Estimates for ideal, clean interfaces

Compound  Theory  Remark  Work of separation [J/m²]
film of hexagonal LaZn₅(0001) on hexagonal Ta₅N₆(0001)  surrogate r²SCAN+rVV10  -  3.01
film of hexagonal Cr₂AlC(0001) on CaF2-type NiSi₂(111)  surrogate r²SCAN+rVV10  -  4.17
film of cubic YbHg(100) on cubic TiRu(111)  surrogate r²SCAN+rVV10  -  2.97
film of monoclinic Pt₃Si(101̄) on hexagonal Mg(0001)  surrogate r²SCAN+rVV10  -  2.97
film of anti-ThCr2Si2-type Gd₂BiO₂(101) on monoclinic BiO₂(100)  surrogate r²SCAN+rVV10  this method failed a lab check: work of separation  2.78
film of hexagonal PtSn(101̄0) on cubic CaS(100)  surrogate r²SCAN+rVV10  this method failed a lab check: work of separation  0.77
film of MAX-phase Ti₂GaN(0001) on tetragonal Pr₂O₂Te(101)  surrogate r²SCAN+rVV10  this method failed a lab check: work of separation  1.62
Sr(001) coating on lithium niobate-structured LiNbO₃(112̄0)  surrogate r²SCAN+rVV10  this method failed a lab check: a work of adhesion's change between two substrates  1.48
I4/mmm Pr2O2Te(103) on F-43m LuNiSb(110)  surrogate r²SCAN+rVV10  -  1.17
Ir(001) coating on TaN(110) (rock salt type)  surrogate r²SCAN+rVV10  this method has passed no lab check, and failed one on pairs that react  4.78
P6322 BaAl2O4(0001) on F-43m InAs(111)A  surrogate r²SCAN+rVV10  -  0.99
Pnnm FeSe2(010) on I4/mmm Sm2O2Te(103)  surrogate r²SCAN+rVV10  -  0.69
P41212 SiO2(001) on P42/mnm Bi2MgO6(100)  surrogate r²SCAN+rVV10  -  2
film of rhombohedral Ti₅Al₂C₃(0001) on rhombohedral CsICl₂(011̄2)  surrogate r²SCAN+rVV10  this method failed a lab check: work of separation  3.17
film of trigonal SrMg₂As₂(0001) on rhombohedral YI₃(0001)  surrogate r²SCAN+rVV10  -  0.27
I4/mcm TiSb2(101) on P-3m1 Er2O2Se(0001)  surrogate r²SCAN+rVV10  this method failed a lab check: work of separation  0.98